These calculated values have been blurred a little, so none is exact

InP (indium phosphide) (F-43m), Mg hopping between interstitial positions, zinc-blende, +2 charge state / approximate hybrid DFT (HSE06) / E_mig for 3D diffusion 1.34 eV
La2O3 (P-3m1), N migration by the vacancy mechanism, hexagonal, on O's site, paired with a vacancy of O, charge -1 / approximate DFT (r2SCAN) (remark: At the highest saddle the closed shell isn't the lowest electronic state) / 2D migration barrier in the (0 0 1) plane 1.71 eV
alpha-Al2O3 (R-3c), C on O's site next to a vacancy of O / approximate hybrid DFT (HSE06) (remark: C_O–v_O(+6) can rearrange into a lower defect; the host may rearrange around C_O–v_O(+6); C_O–v_O(+6) may not be converged; C_O(+4) may not be converged) / binding energy (energy released on pairing) for (C_O-V_O)^+6 formed from C_O^+4 + V_O^+2 -1.6 eV
zinc-blende GaSb, Ga-on-Sb antisite defect complexed with a Si-for-Sb substitution / approximate hybrid DFT (HSE06) (remark: Ga_Sb(-1) may not be converged) / binding energy (energy released on pairing) for (Ga_Sb-Si_Sb)^-2 formed from Ga_Sb^-1 + Si_Sb^-1 -0.18 eV
alpha-quartz SiO2 (P3221), Ge-for-Si substitution complexed with F at an interstitial site / approximate hybrid DFT (HSE06) (remark: Ge_Si–F_i can rearrange into a lower defect; F_i can rearrange into a lower defect) / binding energy (energy released on pairing) for (Ge_Si-F_i)^-1 formed from Ge_Si^0 + F_i^-1 0.59 eV
beta-Si3N4 (P63/m), Ti on Si's site / approximate hybrid DFT (HSE06) / charge-state transition level (0/-1) under the CBM 2.87 eV
BN (F-43m), As hopping between interstitial positions, zinc-blende, -1 charge state / approximate DFT (r2SCAN) / E_mig for 3D diffusion 6.3 eV
ordered Hf0.5Zr0.5O2 (Pc), F-for-O substitution complexed with a Ta-for-Hf substitution, an ordered alloy / approximate hybrid DFT (HSE06) / charge-state transition level (+1/-2) under the CBM 1.25 eV
TiO2 (P42/mnm), Al migration by the vacancy mechanism, rutile, on Ti's site, paired with a vacancy of Ti, charge -5 / approximate DFT (r2SCAN) (remark: The guest and the vacancy have formal charges of one sign, so they may repel, and be kept together only by the definition) / E_mig for 3D diffusion 1.85 eV
wurtzite AlN (P63mc), Ca on Al's site next to O on N's site / approximate hybrid DFT (HSE06) (remark: at or just beyond a band edge in HSE06) / charge-state transition level (0/-2) referenced to the VBM 5.84 eV
tetragonal SrTiO3 (I4/mcm), Ti vacancy complexed with H at an interstitial site / approximate hybrid DFT (HSE06) (remark: sensitive to the host's soft mode; the perfect host can distort, which the reference lacks; the host may rearrange around v_Ti–H_i(+1); the host may rearrange around v_Ti(0); v_Ti can rearrange into a lower defect) / binding energy (energy released on pairing) for (V_Ti-H_i)^+1 formed from V_Ti^0 + H_i^+1 0.74 eV
Sc2O3 (Ia-3), Mn migration by the interstitial mechanism, bixbyite, charge +2, unpaired electrons: 5 / approximate hybrid DFT (HSE06) / E_mig for 3D diffusion 1.24 eV